Surrogate-model predictions

ML-r²SCAN+rVV10 predicts that P4/mmm NbIr(100) on top of I4/mmm SnF$_{4}$(001) (remark: this method failed a lab check: work of separation) has a W$_{sep}$ of 2.96 J/m².
ML-r²SCAN+rVV10 predicts that Fm-3m AgBr(100) on Pn-3m Cu2O(110) has a W$_{sep}$ of 1.13 J/m².
ML-r²SCAN+rVV10 predicts that P-6m2 WN(10-10) on top of P-4m2 AlInAs$_{2}$(112) [zincblende (110)] (remark: this method failed a lab check: work of separation) has a W$_{sep}$ of 0.66 J/m².
ML-r²SCAN+rVV10 predicts that Cmcm ZrSi(010) on top of Fm-3m Ba$_{2}$MgWO$_{6}$(100) (remark: this method failed a lab check: work of separation) has a W$_{sep}$ of 1.2 J/m².
ML-r²SCAN+rVV10 gives Cmcm CaAg(010) on top of Pm-3m SrTiO$_{3}$(100) (remark: this method failed a lab check: work of separation) a W$_{sep}$ of 2.04 J/m².
ML-r²SCAN+rVV10 gives TiAl(101) on Ca-ended CaSnO3(010) (orthorhombic perovskite structure) (remark: this method failed a lab check: a work of adhesion's change between two substrates) a W$_{sep}$ of 1.54 J/m².
ML-r²SCAN+rVV10 predicts that R-3c AlF$_{3}$(10-14) on top of P2$_{1}$3 RuSi(100) has a W$_{sep}$ of 0.52 J/m².
ML-r²SCAN+rVV10 gives I4/mcm CuAl2(101) on Fm-3m Rh(111) a W$_{sep}$ of 4.46 J/m².
ML-r²SCAN+rVV10 gives Pnma CaH2(001) on C2/m Zn2V2O7(110) a W$_{sep}$ of 1.11 J/m².
ML-r²SCAN+rVV10 gives P213 RhSi(110) on Cmcm BaPd(010) a W$_{sep}$ of 1.9 J/m².
ML-r²SCAN+rVV10 predicts that Pm-3m FeCo(110) on top of P6/mmm LaCu$_{2}$(10-11) has a W$_{sep}$ of 3.01 J/m².
ML-r²SCAN+rVV10 gives Ru(0001) on TaB(101) (CrB structure) (remark: this method has passed no lab check, and failed one on pairs that react) a W$_{sep}$ of 4.63 J/m².
ML-r²SCAN+rVV10 predicts that Pbam Ti$_{9}$Se$_{2}$(010) on top of R-3m BaGeF$_{6}$(10-10) (remark: this method failed a lab check: work of separation) has a W$_{sep}$ of 0.86 J/m².
ML-r²SCAN+rVV10 predicts that P-4m2 AlGaAs$_{2}$(112) [zincblende (110)] on top of P2$_{1}$3 RuSi(110) has a W$_{sep}$ of 2 J/m².
ML-r²SCAN+rVV10 gives P-42$_{1}$c Pd$_{4}$S(100) on top of C2/m HgCdO$_{2}$(100) (remark: this method failed a lab check: work of separation) a W$_{sep}$ of 1.46 J/m².
ML-r²SCAN+rVV10 gives P6$_{3}$/mmc Zr$_{2}$InN(0001) on top of Pm-3m SrTl(110) a W$_{sep}$ of 2.26 J/m².
ML-r²SCAN+rVV10 predicts that Pmn2$_{1}$ Cu$_{2}$HgSiS$_{4}$(010) on top of P-3m1 CaMg$_{2}$As$_{2}$(0001) has a W$_{sep}$ of 0.56 J/m².
ML-r²SCAN+rVV10 gives P6/mmm YCu$_{5}$(0001) on top of Pnma LaAsTe(101) (remark: this method failed a lab check: work of separation) a W$_{sep}$ of 1.54 J/m².
ML-r²SCAN+rVV10 gives I41/amd TiO2(112) on I41/amd Mg2NF(001) a W$_{sep}$ of 0.72 J/m².
ML-r²SCAN+rVV10 gives the interface between Ca(001) and OsO$_{2}$(110) (rutile type) (remark: this method has passed no lab check, and failed one on pairs that react) a W$_{sep}$ of 3.31 J/m².
ML-r²SCAN+rVV10 predicts that Fd-3m LaRu$_{2}$(111) on top of Fd-3m C(111) (remark: this method failed a lab check: work of separation) has a W$_{sep}$ of 4.38 J/m².
ML-r²SCAN+rVV10 gives Pm-3n Mo$_{3}$Si(100) on top of Cmcm CaSO$_{4}$(010) (remark: this method failed a lab check: work of separation) a W$_{sep}$ of 0.68 J/m².
ML-r²SCAN+rVV10 gives Cmcm YSi(111) on C2/m In2Si2O7(010) (remark: this method failed a lab check: work of separation) a W$_{sep}$ of 2.13 J/m².
ML-r²SCAN+rVV10 predicts that P2$_{1}$/m TiS$_{3}$(001) on top of I4/mmm Ba$_{2}$ZrS$_{4}$(001) has a W$_{sep}$ of 0.34 J/m².